Calculated results with some random noise added

Crystal	Space group	Case	Functional	Remark	Result
monoclinic HfO2	-	one Si atom in place of a host Hf atom immediately neighbouring substitutional C on the O site	approximate HSE06	C_O–Si_Hf(+6) has rearranged away from the named sites; C_O–Si_Hf(+6) may not be converged; the host may rearrange around C_O(+6); C_O(+6) may not be converged	fixed-charge binding energy (q = +6) 2.33 eV
wurtzite GaN	-	Mn_Ga substitution paired with zinc at a gallium site	approximate HSE06	-	stabilization energy of the pair in Mn_Ga(+2) + Zn_Ga(-1) → Mn_Ga–Zn_Ga(+1) 0.56 eV
wurtzite ZnO	-	nearest-neighbour pair of substitutional S on the O site and Si at a site normally held by Zn	approximate HSE06	-	equilibrium binding energy at mid-gap -0.91 eV
silicon	-	Sb_Si-Se_Si pair	approximate HSE06	-	energy gain upon Sb_Si(+1) + Se_Si(0) + e⁻ → Sb_Si–Se_Si(0) 0.79 eV
anatase TiO2	I41/amd	Mg atom occupying a Ti site paired with a missing O atom	approximate HSE06	-	binding energy (positive if they attract) (between neutral defects) 5.73 eV
alpha-Al2O3	R-3c	complex of carbon on the aluminum site and a vacant oxygen site	approximate HSE06	C_Al–v_O can rearrange into a lower defect	energy gain upon C_Al(+1) + v_O(0) → C_Al–v_O(+1) 1.85 eV
crystalline InGaZnO4, with Ga and Zn ordered in rows	-	Li_Zn-Si_Ga complex	approximate HSE06	-	defect-pair binding energy for Li_Zn(-1) + Si_Ga(+1) → Li_Zn–Si_Ga(0) 0.29 eV
zinc-blende GaAs	-	C substituting for As in the first coordination shell of the H interstitial	approximate HSE06	-	binding energy associated with C_As(-1) + H_i(+1) → C_As–H_i(0) 1.08 eV
4H-SiC	-	B atom occupying a Si lattice site adjacent to a vanadium atom occupying a Si lattice site	approximate hybrid DFT (HSE06)	-	association energy ((B_Si–vanadium_Si)^{-} from B_Si^{-} + vanadium_Si^{0}, positive means attraction) 0 eV
monoclinic Ga2O3	-	zinc atom occupying a gallium site next to a lithium interstitial	approximate HSE06	-	pair binding energy (Zn_Ga(-1) + Li_i(+1) → Zn_Ga–Li_i(0)) 0.61 eV
A-type La2O3	-	H at an interstitial site with a single H interstitial as its nearest neighbour	approximate HSE06	-	binding energy (positive if they attract) (H_i(-1) + H_i(+1) → H_i–H_i(0)) 0.47 eV
zinc-blende ZnTe	-	Cl_Te-N_Te pair	approximate HSE06	-	Fermi-level-dependent binding energy at mid-gap 0.48 eV